# Neural-network predictions

Within ML-r²SCAN+rVV10, ZrYC in P3m1 is found to have an interband ε_2 averaged over 800–2500 nm of 20.
Within ML-r2SCAN, CMn3Ir4 in P-62m, no. 189 is found to have an interband ε_2 averaged over 800–2500 nm of 43.
MgRh6In5 intermetallic in Cmmm, no. 65 was studied in ML-r2SCAN, where its interband ε_2 averaged over 800–2500 nm equals 22.
Y2B3Si4 in P21/c was studied in ML-r2SCAN, where its interband ε_2 averaged over 800–2500 nm equals 30.
Within ML-r2SCAN, PaTa3Al42GaNi4 in F-43m is found to have an interband ε_2 averaged over 800–2500 nm of 81.
Within ML-r2SCAN, the holmium iridium boride HoIr2B2 in Pm, no. 6 is found to have an interband ε_2 averaged over 800–2500 nm of 20.
Within ML-r2SCAN, the thorium copper germanide Th2CuGe2 in C2/m, no. 12 is found to have an interband ε_2 averaged over 800–2500 nm of 27.
Within ML-r²SCAN+rVV10, Ho12Bi4N3S in Pm, no. 6 is found to have an interband ε_2 averaged over 800–2500 nm of 23.